Approximate values: calculated results with some random noise added.

The approximate DFT-r2SCAN number for the Gibbs free energy of grain boundary segregation of Hf in Cu at 600 K is about -1.03 eV.
Approximate DFT-r2SCAN Gibbs free energy of grain boundary segregation for As solute in Au at 500 K: about -0.2 eV.
The Gibbs free energy of grain boundary segregation obtained with approximate DFT-r2SCAN for P solute in Rh at 800 K is about -1.4 eV.
According to approximate DFT-r2SCAN, the Gibbs free energy of grain boundary segregation for Pd solute in Pt at 650 K equals about 0.0 eV.
For the Gibbs free energy of grain boundary segregation of Te solute in Ta at 600 K, approximate DFT-r2SCAN yields about -0.83 eV.
The approximate DFT-r2SCAN Gibbs free energy of grain boundary segregation for Os solute in Ru at 400 K is about 0.0 eV.
The approximate DFT-r2SCAN Gibbs free energy of grain boundary segregation for Mo solute in Cu at 750 K is about -0.66 eV.
[approximate DFT-r2SCAN] The Gibbs free energy of grain boundary segregation for Sc solute in Ag at 550 K is about 0.15 eV.
